{"compound": "NaMnAgBF10", "space_group": "P21212", "method": "ML-r2SCANh", "ε_s": 5.2}
{"compound": "aluminum monoselenide (AlSe)", "space_group": "C2/m", "system": "(3 1 -2)-oriented surface", "method": "ML-r2SCAN+rVV10", "ionization energy [eV]": 5.7}
{"compound": "hcp tungsten", "system": "dilute Pt solute", "method": "ML-DFT-r2SCAN", "E_sol relative to the pure solute element [eV]": 0.3}
{"compound": "(1 0 -1)-oriented TmTa3O9 surface", "space_group": "P2_1/m", "system": "from the bulk band edges", "method": "ML-DFT-r2SCAN", "remark": "4f levels left out", "ionization energy [eV]": 6.9}
{"compound": "In0.8125Ga0.1875As0.8125Sb0.1875/Al0.25Ga0.75As0.4375Sb0.5625 on ZnTe(001)", "method": "ML-HSE06 with spin–orbit coupling", "remark": "this method failed a lab check", "E_v(In0.8125Ga0.1875As0.8125Sb0.1875) - E_v(Al0.25Ga0.75As0.4375Sb0.5625) [eV]": -0.2}
{"compound": "(2 0 -1)-oriented Ni3TaS8 surface", "space_group": "C2/m", "method": "an ML model of the study of adsorption in HSE06+D4 (starting from r2SCAN's structures)", "energy of adsorption of chlorine from D4-corrected HSE06 [eV]": 0.3}
{"compound": "tribarium silicate (Ba3SiO5)", "space_group": "I4/mcm", "system": "holmium substitutional on barium (HoBa), at the chemical potential limit most favorable to the defect", "method": "ML-r2SCAN with HSE06 band edges", "remark": "further charges may be stable", "defect formation energy at mid-gap [eV]": 0.3}
{"compound": "amorphous Co66Hf22Si7B5", "method": "ML-DFT-r2SCAN", "remark": "a learned potential made the glass", "ρ [g/cm^3]": 10.5}
{"compound": "CuTaW3Se2S6", "space_group": "P1", "method": "ML-DFT-HSE06", "estimated electronic band gap [eV]": 1.2}
{"compound": "amorphous La0.51Zn0.49OxNy (N/(N+O) = 0.43)", "method": "ML-r2SCAN with HSE06's shift", "remark": "a learned potential made the glass; this method failed a lab check", "estimated Tauc bandgap E_g [eV]": 2.6}
{"compound": "solid solution of mercury in aluminum at a temperature of 700 K", "method": "ML-DFT-r2SCAN", "grain boundary segregation free energy [eV]": -0.4}
{"compound": "HgS", "space_group": "F-43m", "system": "Pr on Hg's site", "method": "ML-r2SCAN+rVV10 with HSE06 band edges", "remark": "further charges may be stable; 4f levels left out", "donor level (0/+) above E_v [eV]": 0.3}